ML-r²SCAN with HSE06 band edges gives interstitial S in BiCuS2 in #14 (in the growth limit that most favours this defect) (remark: further charges may be stable) a formation energy with Fermi level in mid gap of 1.51 eV.